Machine-learning estimates, not calculations

| Compound | Theory | Remark | Work of separation [J/m²] |
|---|---|---|---|
| ε-ZnO2H2(001) covered by cubic potassium hexachlorostannate (100) | surrogate r2SCAN+rVV10 | - | 0.43 |
| P63/mmc NiSb(0001) on P63/mmc BN(0001) | surrogate r2SCAN+rVV10 | this method failed a lab check: work of separation | 0.69 |
| palmierite-type strontium orthovanadate (0001) covered by tetragonal tin dioxide (101) | surrogate r2SCAN+rVV10 | - | 1 |
| cubic Sc3InN(110) covered by hexagonal Nb4AlC3(0001) | surrogate r2SCAN+rVV10 | - | 2.19 |
| Fm-3m Fe3Al(100) on P63mc InN(10-10) | surrogate r2SCAN+rVV10 | this method failed a lab check: work of separation | 2.55 |
| orthorhombic Nb5B6(010) covered by tetragonal titanium diantimonide (110) | surrogate r2SCAN+rVV10 | - | 2.9 |
| trigonal lanthanum oxyselenide (01-11) covered by tetragonal Rb2HgO2(001) | surrogate r2SCAN+rVV10 | - | 0.3 |
| rhombohedral germanium telluride (11-20) covered by hexagonal Nb3Se4(10-10) | surrogate r2SCAN+rVV10 | this method failed a lab check: work of separation | 1.02 |
| orthorhombic germanium selenide (001) covered by orthorhombic Cu2SnTe3(010) | surrogate r2SCAN+rVV10 | this method failed a lab check: work of separation | 0.32 |
| Fm-3m Ni(111) on I41/amd HfSiO4(101) | surrogate r2SCAN+rVV10 | this method failed a lab check: work of separation | 1.35 |
| post-perovskite CaPtO3(010) covered by tetragonal hafnium oxide (100) | surrogate r2SCAN+rVV10 | - | 1.23 |
| tetragonal BaAl2Te4(100) covered by hexagonal molybdenum monocarbide (11-20) | surrogate r2SCAN+rVV10 | this method failed a lab check: work of separation | 1.18 |
| γ-AgI(111)A covered by hexagonal magnesium(10-10) | surrogate r2SCAN+rVV10 | this method failed a lab check: work of separation | 0.81 |
| orthorhombic disilicon dinitride oxide (100) covered by monoclinic molybdenum dioxide (100) | surrogate r2SCAN+rVV10 | this method failed a lab check: work of separation | 3.31 |
| tetragonal iron platinum (101) covered by Heusler Co2MnSn(100) | surrogate r2SCAN+rVV10 | - | 4.03 |
| cubic indium phosphide (110) covered by rhombohedral RbHoSe2(10-14) | surrogate r2SCAN+rVV10 | - | 0.57 |
| half-Heusler yttrium platinum antimonide (100) covered by CrB-type tantalum monoboride (010) | surrogate r2SCAN+rVV10 | this method failed a lab check: work of separation | 3.16 |
| Ir(111) on MgWO4(−111) (wolframite structure) | surrogate r2SCAN+rVV10 | this method failed a lab check: a work of adhesion's change between two substrates | 1.08 |
| rhombohedral antimony(0001) covered by C49 zirconium disilicide (021) | surrogate r2SCAN+rVV10 | - | 0.75 |
| TaN-terminated ditantalum nitride (10−11)–cerium(111) interface | surrogate r2SCAN+rVV10 | this method has passed no lab check, and failed one on pairs that react | 3.08 |
| Cmcm NiB(111) on Pmmm KAuO2(001) | surrogate r2SCAN+rVV10 | this method failed a lab check: work of separation | 0.45 |
| body-centered tetragonal indium(001) covered by B2 HoMg(110) | surrogate r2SCAN+rVV10 | - | 1.98 |
| monoclinic Ta2Se3(10-1) covered by cubic TiRu(100) | surrogate r2SCAN+rVV10 | - | 2.33 |
| orthorhombic IrGe(001) covered by cubic MgPd(110) | surrogate r2SCAN+rVV10 | - | 2.45 |